Machine-learning estimates, not calculations

With surrogate HSE06, we obtain for Ge on Si's site next to Zn on Si's site in beta-Si3N4 (space group P63/m) (remark: shallow levels aren't counted) a transition level above valence band (0/-1) of 0.71 eV. Calculations on W at a site normally held by Hf as a nearest neighbour of the Hf interstitial in polar orthorhombic HfO2 with estimated HSE06 (remark: shallow levels aren't counted) yield a thermodynamic +5/+4 level above the valence band of 2.34 eV.